Calculated results with some random noise added

diamond, Si_C-Si_C pair by approximate HSE06 → binding energy (positive if they attract) (Si_C(0) + Si_C(0) + h⁺ → Si_C–Si_C(+1)) -2.53 eV
beta-Ga2O3 [C2/m], substitutional Li on the Ga sublattice paired with N in place of one O atom by approximate HSE06 → 0/-2 charge-state transition energy above the VBM 2.72 eV
ferroelectric orthorhombic HfO2, complex of N at an O site and a H_i interstitial by approximate HSE06 → pair binding energy (N_O(-1) + H_i(-1) → N_O–H_i(-2)) -0.16 eV
alpha-Al2O3, Hf_Al substitution next to substitutional Y on the Al sublattice by approximate HSE06 → CBM-referenced depth of ε(+1/0) 1.77 eV
ZnO [P63mc], Li on the Zn site paired with a Zn vacancy in the -3 charge state, wurtzite by approximate r2SCAN (remark: The guest and the vacancy have formal charges of one sign, so they may repel, and be kept together only by the definition) → migration enthalpy (within the (0 0 1) plane) 1.05 eV
InGaZnO4 [P2/m], first-neighbour pair formed by a single Sn atom replacing Ga and the W-on-In substitution, an ordered alloy by approximate HSE06 (remark: Sn_Ga–W_In(+4) can rearrange into a lower defect; Sn_Ga–W_In(+4) may not be converged; W_In(+3) may not be converged) → Fermi-level-dependent binding energy at the valence band's top -0.6 eV
wurtzite AlN [P63mc], complex of Ga occupying one Al site and the O-on-N substitution at nearest-neighbour separation by approximate HSE06 → fixed-charge binding energy for Ga_Al(0) + O_N(+1) → Ga_Al–O_N(+1) -0.08 eV
alpha-quartz SiO2 [P3221], As on Si's site next to a vacancy of Si by approximate HSE06 (remark: As_Si–v_Si(+1) may not be converged) → equilibrium binding energy at the valence band's top 0.92 eV
rhombohedral LaAlO3, first-neighbour pair formed by the F-on-O substitution and a vacant La site by approximate HSE06 → thermodynamic charge transition level (+1/0) from the valence band 0.22 eV
monoclinic ZrO2, Mg on Zr's site next to Ti on Zr's site by approximate HSE06 → binding energy in the neutral charge state 0.51 eV
Hf0.5Zr0.5O2 in hafnia's polar orthorhombic form, with Hf and Zr in alternate (001) planes, tungsten substituting for hafnium paired with a V_Hf vacancy by approximate HSE06 (remark: some electrons of W_Hf–v_Hf(-7) may be the host's own; W_Hf–v_Hf(-7) may not be converged; W_Hf–v_Hf can rearrange into a lower defect; some electrons of W_Hf(-3) may be the host's own; v_Hf can rearrange into a lower defect; a level of W_Hf–v_Hf may be missing) → pair binding energy (W_Hf(-3) + v_Hf(-4) → W_Hf–v_Hf(-7)) -1.19 eV
4H-SiC, O at a site normally held by C immediately neighbouring Ti on the Si sublattice by approximate HSE06 → stabilization energy of the pair in O_C(+1) + Ti_Si(0) → O_C–Ti_Si(+1) 1.45 eV
zinc-blende GaAs, nearest-neighbor pair of an extra, interstitial H atom and N substituting for As by approximate HSE06 → binding energy of the complex formed via N_As(0) + H_i(+1) + e⁻ → N_As–H_i(0) 1.71 eV
wurtzite GaN [P63mc], C at a site normally held by Ga as a nearest neighbour of a single Al atom replacing Ga by approximate HSE06 → depth of the +2/+1 level below the CBM 3 eV
litharge-type SnO, K_Sn-V_O complex by approximate HSE06 → equilibrium binding energy at the valence band's top 0.77 eV
Ru [P63/mmc], O on interstitial sites, hcp by approximate r2SCAN → migration barrier (along [0 0 1]) 1.54 eV
2H-MoS2 [P63/mmc], complex of nitrogen in place of one sulfur atom and a Ta_Mo substitution by approximate HSE06 → binding energy for E_F pinned at the valence band's top 0.56 eV
wurtzite BeO, complex of substitutional boron on the beryllium sublattice and a V_Be vacancy by approximate HSE06 (remark: some electrons of B_Be–v_Be(-5) may be the host's own; B_Be–v_Be(-5) may not be converged) → ε(-3/-5) above the valence band maximum 9.69 eV
zinc-blende ZnS, interstitial H atom directly beside one Ag atom in place of a host Zn atom by approximate HSE06 → 0/-2 transition level relative to the CBM (downward) 0.2 eV
fluorite CaF2, O replacing a F atom paired with a missing F atom by approximate HSE06 (remark: the host may rearrange around O_F–v_F(+2)) → ε(+2/+1) referenced to the valence band edge 1.32 eV
BN [F-43m], empty B lattice site in the first coordination shell of the Be-on-B substitution by approximate HSE06 (remark: Be_B–v_B can rearrange into a lower defect) → transition level above valence band (0/-1) 1.11 eV
germanium, S on Ge's site next to Sn on Ge's site by approximate HSE06 → binding energy of the complex formed via S_Ge(+2) + Sn_Ge(0) → S_Ge–Sn_Ge(+2) 0.48 eV
c-In2O3, Mg at a site normally held by In and a single N atom replacing O side by side by approximate HSE06 (remark: the host may rearrange around Mg_In–N_O(+4); the host may rearrange around Mg_In(+1); N_O(+5) may not be converged) → complex binding energy with E_F at the host's own trapped hole's level 2.32 eV
MgO [Fm-3m], complex of a vacant O site and a H_i interstitial by approximate HSE06 (remark: the atom fills the vacancy) → reaction energy gain for v_O(0) + H_i(+1) → v_O–H_i(+1) 3.91 eV
zinc-blende AlAs, C on As's site next to interstitial H by approximate HSE06 → binding energy, neutral complex from neutral partners 2.39 eV
diamond cubic Si [Fd-3m], S on the Si sublattice immediately neighbouring substitutional B on the Si site by approximate HSE06 → binding energy (Fermi level at the conduction band's bottom) 0.37 eV
zinc-blende GaP, O_P substitutional defect paired with a single Te atom replacing P at nearest-neighbour distance by approximate HSE06 (remark: the host may rearrange around O_P–Te_P(0)) → complex binding energy for total charge 0 1.04 eV
quartz-type GeO2, Al_Ge-Si_Ge pair by approximate HSE06 → binding energy of the pair in charge state +1 0.34 eV
Ni [Fm-3m], Cu_Ni–V_Ni complex, fcc by approximate r2SCAN → migration barrier (in all three dimensions) 1.25 eV